tetragonal In₂MnWN₄ [I4̄2m, tetragonal]
functional: ML-r²SCAN and HSE06
magnitude of the hydrostatic piezoelectric strain constant: 0.2 pC/N

hexagonal Cs₆CdS₄ [P6₃mc, hexagonal]
functional: ML-r²SCAN+rVV10 and r²SCAN
magnitude of the hydrostatic piezoelectric strain constant: 5.4 pC/N

Ni(NH3)CO3 [Pna21]
functional: ML-r²SCAN+rVV10 and r²SCAN
magnitude of the hydrostatic piezoelectric strain constant: 3.5 pC/N

orthorhombic NbP₂O₇ [Fdd2, orthorhombic]
functional: ML-r²SCAN+U and HSE06
magnitude of the hydrostatic piezoelectric strain constant: 4.0 pC/N

hexagonal Ba₃InRuIrO₉ [P6₃mc, hexagonal]
functional: ML-r²SCAN and HSE06
magnitude of the hydrostatic piezoelectric strain constant: 1.1 pC/N

cubic Cs₃AsO₃ [P2₁3, cubic]
functional: ML-r²SCAN+rVV10 and r²SCAN
magnitude of the hydrostatic piezoelectric strain constant: 0.1 pC/N

triclinic MgHfV₂O₆ [P1, triclinic]
functional: ML-r²SCAN+U and HSE06
magnitude of the hydrostatic piezoelectric strain constant: 2.0 pC/N

cubic Cd₃Te₂F₂ [I2₁3, cubic]
functional: ML-r²SCAN+rVV10 and r²SCAN
magnitude of the hydrostatic piezoelectric strain constant: 0.0 pC/N